Surrogate-model predictions

Q: What does ML-hybrid DFT (HSE06) give for Hf on C's site next to vanadium (V, which isn't a vacancy) on C's site in C [Fd-3m] (remark: shallow levels aren't counted)?
A: The transition level below conduction band (+1/0) is 2.6 eV.

Q: What does ML-estimated hybrid DFT (HSE06) give for Hf<sub>Zn</sub>-As<sub>Te</sub> in ZnTe (remark: shallow levels aren't counted)?
A: The transition level below conduction band (+1/-1) is 0.44 eV.

Q: What does surrogate hybrid DFT (HSE06) give for N<sub>O</sub>-Fe<sub>Ti</sub> in rutile (TiO<sub>2</sub>) (remark: shallow levels aren't counted)?
A: The transition level below conduction band (-2/-3) is 0.16 eV.

Q: What does estimated hybrid DFT (HSE06) give for K<sub>i</sub>-Cl<sub>C</sub> in 4H-SiC [P6<sub>3</sub>mc] (remark: shallow levels aren't counted)?
A: The transition level below conduction band (+3/+2) is 1.66 eV.

Q: What does surrogate hybrid DFT (HSE06) give for Si on O's site next to interstitial vanadium (V, which isn't a vacancy) in monoclinic ZrO2 [P21/c] (remark: shallow levels aren't counted)?
A: The transition level below conduction band (+8/+6) is 3.16 eV.

Task: estimate the ML-hybrid DFT (HSE06) result for Mg<sub>Si</sub>-Mg<sub>Si</sub> in Si (remark: shallow levels aren't counted).
Answer: transition level below conduction band (0/-1) 0.62 eV

Q: What does ML-predicted hybrid DFT (HSE06) give for Fe<sub>i</sub>-Fe<sub>i</sub> in α-Al<sub>2</sub>O<sub>3</sub> [R-3c] (remark: shallow levels aren't counted)?
A: The transition level below conduction band (0/-1) is 0.05 eV.

Task: estimate the estimated hybrid DFT (HSE06) result for Zn<sub>Ga</sub>-K<sub>Ga</sub> in GaAs (remark: shallow levels aren't counted).
Answer: transition level below conduction band (0/-1) 1.17 eV

Task: estimate the ML-predicted hybrid DFT (HSE06) result for Sc<sub>Hf</sub>-N<sub>O</sub> in baddeleyite-type HfO<sub>2</sub> (remark: shallow levels aren't counted).
Answer: transition level below conduction band (+5/+4) 5.33 eV

Q: What does ML-estimated hybrid DFT (HSE06) give for Na<sub>Hf</sub>-Br<sub>O</sub> in monoclinic ordered Hf<sub>0.5</sub>Zr<sub>0.5</sub>O<sub>2</sub> [Pc] (compositionally ordered alloy) (remark: shallow levels aren't counted)?
A: The transition level below conduction band (-2/-4) is 0.17 eV.

Q: What does ML-estimated hybrid DFT (HSE06) give for S<sub>O</sub>-Li<sub>Cu</sub> in cuprite Cu<sub>2</sub>O (remark: shallow levels aren't counted)?
A: The transition level below conduction band (+1/0) is 1.73 eV.

Task: estimate the surrogate hybrid DFT (HSE06) result for v<sub>P</sub>-Sc<sub>Ga</sub> in GaP (remark: shallow levels aren't counted).
Answer: transition level below conduction band (0/-1) 1.17 eV

Q: What does estimated hybrid DFT (HSE06) give for H<sub>i</sub>-Sn<sub>La</sub> in hexagonal La<sub>2</sub>O<sub>3</sub> (remark: shallow levels aren't counted)?
A: The transition level below conduction band (0/-2) is 1.39 eV.

Q: What does estimated hybrid DFT (HSE06) give for Ta<sub>Zn</sub>-Mg<sub>Zn</sub> in ZnO (remark: shallow levels aren't counted)?
A: The transition level below conduction band (+2/+1) is 0.34 eV.

Task: estimate the surrogate hybrid DFT (HSE06) result for N<sub>i</sub>-v<sub>Ca</sub> in cubic CaF<sub>2</sub> [Fm-3m] (remark: shallow levels aren't counted).
Answer: transition level below conduction band (0/-1) 5.77 eV

Task: estimate the ML-predicted hybrid DFT (HSE06) result for Li<sub>i</sub>-F<sub>i</sub> in alpha-quartz SiO<sub>2</sub> (remark: shallow levels aren't counted).
Answer: transition level below conduction band (+1/0) 7.01 eV

Task: estimate the surrogate hybrid DFT (HSE06) result for N<sub>O</sub>-Ag<sub>Al</sub> in rhombohedral LaAlO<sub>3</sub> [R-3c] (remark: shallow levels aren't counted).
Answer: transition level below conduction band (+1/-1) 3.54 eV

Q: What does estimated hybrid DFT (HSE06) give for B<sub>Si</sub>-As<sub>Si</sub> in sinoite (Si<sub>2</sub>N<sub>2</sub>O) (remark: shallow levels aren't counted)?
A: The transition level below conduction band (0/-2) is 2.11 eV.

Task: estimate the estimated hybrid DFT (HSE06) result for Ge<sub>Sc</sub>-C<sub>Sc</sub> in cubic Sc<sub>2</sub>O<sub>3</sub> [Ia-3] (remark: shallow levels aren't counted).
Answer: transition level below conduction band (+3/+2) 5.34 eV

Task: estimate the surrogate hybrid DFT (HSE06) result for Ca on Ga's site next to interstitial Na in wurtzite GaN [P63mc] (remark: shallow levels aren't counted).
Answer: transition level below conduction band (+1/0) 3.01 eV